# Learned estimates of DFT results for known or invented materials (not calculations)

Ba3CaGe5B2 (P2/m); ML-r2SCAN; ρ$_{0λ}$ along the best axis 22 ×10⁻¹⁶ Ω m²
Bi$_5$Sc$_9$O$_5$ (#2); ML-r2SCAN; ρ$_{0λ}$ along the best axis 25 ×10⁻¹⁶ Ω m²
Bi$_2$Pt$_2$Zr$_5$ (#69); ML-r2SCAN; ρ$_{0λ}$ along the best axis 18 ×10⁻¹⁶ Ω m²
holmium nickel borocarbide (#139); ML-r2SCAN; ρ$_{0λ}$ along the best axis 10 ×10⁻¹⁶ Ω m²